{"compound": "Sc8SiTe3", "space_group": "Pm", "method": "ML-r2SCAN meta-GGA", "predicted energy gap [eV]": 0.00}
{"compound": "TiO2(001) [P42/nmc] contacted by Mg(0001) [P63/mmc]", "method": "ML-r2SCAN+rVV10 with HSE06 band edges", "remark": "this method failed a lab check", "n-SBH [eV]": 0.38}
{"compound": "AlIrZr2(10-2) surface", "space_group": "P21/m", "method": "ML-r2SCAN meta-GGA", "surface energy σ [J m-2]": 1.76}
{"compound": "IrLa2Ti10(001) surface", "space_group": "I4/mmm", "method": "ML-r2SCAN meta-GGA", "E_vac − E_F [eV]": 2.62}
{"compound": "Ga4Mg", "space_group": "Immm", "method": "ML-r2SCAN meta-GGA", "formation energy from the elements [eV per atom]": 0.02}
{"compound": "CuZn(110) bonded to LaScO3(010)", "method": "ML-r2SCAN+rVV10 with HSE06 band edges", "n-SBH [eV]": 3.01}
{"compound": "HfAl in contact with amorphous HfO2", "method": "ML-r2SCAN meta-GGA", "remark": "a learned potential made the glass", "work of separation W_sep without relaxation [J m-2]": 2.88}
{"compound": "AlBa2Ni2Rh2Si3", "space_group": "P63/mmc", "method": "ML-r2SCAN meta-GGA", "plasma energy [eV]": 3.94}
{"compound": "amorphous As62Se28S10", "method": "ML-r2SCAN+rVV10", "remark": "a learned potential made the glass", "mass density [g/cm³]": 4.31}
{"compound": "Ag4Ga3La5Mg5Pd", "space_group": "P1", "method": "ML-r2SCAN meta-GGA", "predicted energy gap [eV]": 0.00}
{"compound": "non-crystalline HfO2-SrO (44 mol% SrO, balance HfO2)", "method": "ML-r2SCAN+rVV10", "remark": "a learned potential made the glass", "ΔE_form [eV per atom]": -3.56}
{"compound": "Fm-3m NdSe(100) on C2/c V2Se9(110)", "method": "ML-r2SCAN+rVV10 with HSE06 band edges", "remark": "this method failed a lab check; 4f levels left out", "n-SBH [eV]": 0.51}